Learned estimates of DFT results for known or invented materials (not calculations):

ML-r2SCAN gives trigonal Al2Ge2O7 [P-31m, #162] an electronic permittivity of 3.12.
ML-r2SCAN+rVV10 gives orthorhombic SrSnI4Cl2 [Pca2_1, #29] an electron effective mass of 0.47 electron masses.
ML-r2SCAN predicts that hexagonal TiOs3B8 [P6_3/mmc, #194] has a plasma frequency of 4.83 eV.
ML-r2SCAN predicts that a dilute Ir solute in Ni [I4/mmm] has a heat of solution from its element of 0.20 eV.